# Estimates from a network trained on simulations

Al0.8125Ga0.1875P/ZnSe on Ge(110); ML-HSE06 + SOC (remark: this method failed a lab check); valence band step from ZnSe to Al$_{0.8125}$Ga$_{0.1875}$P: 0.2 eV
R-3c GaF3(10-14) on Pnma SrGd2O4(100); ML-r2SCAN+rVV10 (remark: this method failed a lab check); work per unit area to separate the interface into two free surfaces: 1.4 J m⁻²
In$_x$Al$_{1-x}$As (x = 0.8125)/GaP heterostructure, strained to MgS$_{0.75}$Te$_{0.25}$ (001); ML-HSE06 + SOC (remark: this method failed a lab check); conduction band step from In$_{0.8125}$Al$_{0.1875}$As to GaP: 0.3 eV
Li3Si (space group Cmcm), Li migration by the interstitial mechanism, path: the easiest; ML-r2SCAN on a learned potential's paths; diffusion energy barrier: 0.1 eV
a-Si$_{0.74}$Y$_{0.15}$La$_{0.11}$O$_{1.16}$N$_{0.474}$; an ML model of a learned potential; mass density (ρ): 3.5 g/cm3
CdAs$_2$F$_8$ (space group C2/m, monoclinic); ML-r2SCAN+rVV10; CBM effective mass: 1.2 m_0
Sm$_2$Ho$_6$Zn$_3$S$_{16}$ (space group I222, orthorhombic), S self-interstitial, in the growth that favours it most; ML-r2SCAN+rVV10 with HSE06 band edges (remark: further charges may be stable); formation energy with the Fermi level at midgap: 1.0 eV
Gd$_3$Y$_{13}$O$_{24}$ (space group P1, triclinic), Gd and Y on each other's sites, charge: 0; ML-r²SCAN; antisite pair formation energy (nearby sites): -0.1 eV
Sr$_2$Au$_4$Ga$_3$Si (space group P$\bar{4}$m2, tetragonal); ML-r²SCAN; G: 26 GPa
amorphous Ge35S16Se35Te14; ML-r2SCAN+D3 (remark: a learned potential made the glass); predicted E$_g$ (without band tails): 1.4 eV
Ca$_2$MgMn$_8$Be$_4$Te$_3$Se$_{12}$ (space group P2$_1$, monoclinic), temperature: 300; ML-r2SCAN+rVV10; Tr(κ$_L$)/3 of the isotopically pure material at 300 K (BTE, r2SCAN functional): 1.8 W m⁻¹ K⁻¹
orthorhombic Cr$_3$C$_2$(001)/rock-salt LiF(100) interface; ML-r2SCAN+rVV10 with HSE06 band edges (remark: this method failed a lab check); electron Schottky barrier: 5.1 eV
Ba$_{12}$Sr$_2$Al$_3$P$_{13}$ (space group Cmm2, orthorhombic); ML-r2SCAN+rVV10; E$_{form}$: -1.2 eV/atom
CdAl$_2$Te$_3$Se (space group P1, triclinic); ML-HSE06; optical dielectric constant: 6.6
AgCuHgZnI$_6$ (space group C2, monoclinic); ML-HSE06; predicted band gap E$_g$: 2.2 eV
Gd$_4$PtCd (space group F$\bar{4}$3m, cubic); ML-r²SCAN; G: 25 GPa
Mg3SiO (space group Pm-3m), (111) surface; ML-PBEsol; vacuum work function: 4.0 eV
tetragonal WSi$_2$(001)/tetragonal ZnP$_2$(001) interface; ML-r2SCAN+rVV10 with HSE06 band edges (remark: this method failed a lab check); electron Schottky barrier: 0.9 eV
amorphous Hf80Ge11Mg9 oxide; ML-r2SCAN+rVV10 (remark: a learned potential made the glass); modulus of elasticity in tension: 141 GPa
(111)-oriented LiPt$_2$Sb surface (space group Fm$\bar{3}$m, cubic); ML-r²SCAN; vacuum work function: 3.8 eV
Te$_3$Ru$_4$Se (space group P6$_3$/mmc, hexagonal); ML-PBEsol + SOC; intrinsic resistivity at 300 K: 69 micro-ohm cm
NH4Rh6ReTe10(TeH)4·H2Te (space group P-1); ML-r2SCAN+rVV10; bulk elastic modulus: 39 GPa
crystalline BeCr/a-ZrO$_2$ interface, with 4.5 interfacial O atoms per nm²; ML-r²SCAN (remark: a learned potential made the glass); unrelaxed work of adhesion: 3.0 J m⁻²
(0001)-oriented GaFeO$_3$ surface (space group R32, rhombohedral); ML-r2SCAN+rVV10; surface energy γ: 1.4 J m⁻²